Machine-learning estimates, not calculations

compound & system & theory & long-range migration barrier [eV] \\
\hline
tetragonal ZrO2 & interstitial Sb carrying total charge +5 & ML-r2SCAN & 2.91 \\